Task: estimate the ML-DFT (r2SCAN) result for Al6 Ni7 Rh1 (R3̄m).
Answer: G-modulus 68 GPa

Q: What does ML-hybrid DFT (HSE06) give for Li18H16FNO2S2 (P-1)?
A: The predicted electronic band gap is 4.78 eV.

Task: estimate the ML-r2SCAN, without spin-orbit coupling, averaged at 300 K, over all directions result for As1 Ga2 O8 Sb1 (R32).
Answer: ⟨mh*⟩ 4.1 m_e

Q: What does ML-r2SCAN+rVV10 with HSE06 band edges give for Hᵢ in Bi2 S1 Te2 (R3̄m) (remark: further charges may be stable)?
A: The (0/1+) CTL above the VBM is 0.71 eV.

Q: What does an ML model of a learned potential give for amorphous As57Y32Ta11 oxide?
A: The dens. is 4.65 g/cm3.

Task: estimate the ML-DFT (r2SCAN) result for TiRhPtAl (F-43m).
Answer: formation energy -1.01 eV per atom

Q: What does ML-DFT (PBEsol) give for Si5 Te2 (R32)?
A: The G-modulus is 27.6 GPa.

Task: estimate the ML-DFT (r2SCAN) result for Be3 Ca3 Mg2 O12 Zn4(110) surface (I4̄2m).
Answer: ionization potential (IP) 5.18 eV

Q: What does ML-hybrid DFT (HSE06) give for S_{In} in indium sulfide (Cc) (remark: further charges may be stable)?
A: The (1−/0) CTL above the VBM is 0.84 eV.

Task: estimate the ML-DFT (r2SCAN) result for Sc2GeS4 (Pnma).
Answer: hole effective mass mh* 1.03 m_e

Q: What does ML-r2SCAN+rVV10 give for Mo(110) on top of C54-type TiSi₂(001) (remark: this method failed a lab check)?
A: The work of separation (WoS) is 4.62 J/m2.

Q: What does ML-hybrid DFT (HSE06) give for S32 Sn1 Te7 Zr8 (C2/m)?
A: The predicted electronic band gap is 1.37 eV.

Task: estimate the ML-r2SCAN with HSE06 band edges result for Fe_{Nb} in gallium niobate (C2/m) (at the defect's most favorable μ limit) (remark: further charges may be stable).
Answer: energy of defect formation with the Fermi level at the gap centre 1.70 eV

Task: estimate the ML-DFT (r2SCAN) result for neutral V_{Cr} in Al8 Cr2 Mg1 Mo2 (Cmcm) (Cr-rich conditions).
Answer: formation energy 1.14 eV

Q: What does ML-DFT (PBEsol) give for Mg1 N5 Ti4 (Immm)?
A: The room-temperature resistivity is 27.1 micro-ohm cm.

Q: What does ML-DFT (r2SCAN) give for Ni1 Se5 Zn4 (R3m)?
A: The hole effective mass mh* is 1.25 m_e.

Q: What does ML-DFT (r2SCAN) give for Bi1 Ca1 I1 O2 (P2₁/m)?
A: The high-frequency dielectric constant ε∞ (r2SCAN) is 4.47.

Q: What does ML-DFT (r2SCAN) give for Be3 Mo1 N4 (Pmn2₁)?
A: The formation energy is -0.90 eV per atom.

Task: estimate the ML-DFT (r2SCAN) result for Ge3 Ni1 Tb1 (Cmmm).
Answer: room-temperature resistivity 29.0 micro-ohm cm

Q: What does ML-hybrid DFT (HSE06) give for La5ZnBi2Ir2Se8 (P-4m2)?
A: The predicted electronic band gap is 0.00 eV.

Task: estimate the ML model of the study of adsorption in HSE06 (starting from r2SCAN's structures) result for Al1 Co2 Gd1 Ni2(001) surface (Cmm2).
Answer: ΔE_H* (HSE06) -0.87 eV

Task: estimate the ML-hybrid DFT (HSE06) result for Nb4 O13 Sc2 (C2/m).
Answer: predicted electronic band gap 4.13 eV

Task: estimate the ML-r2SCAN+rVV10 result for cubic ZnS(100) with a Mg₄Nb₂O₉(0001) overlayer (remark: this method failed a lab check).
Answer: work of interfacial separation 1.20 J/m2

Q: What does ML-r2SCAN and PBEsol+U give for CsKSr2Te3 (P-3)?
A: The εs is 8.9.